Output of a DFT surrogate for materials that may not exist (not first-principles results).

Calculations on a single Ga ↔ Mg site swap in GaRh5Mg2Si2 (space group #127) (charge: 0) with ML-r2SCAN yield a formation energy of a pair of neighbouring anti-site defects of 1.30 eV.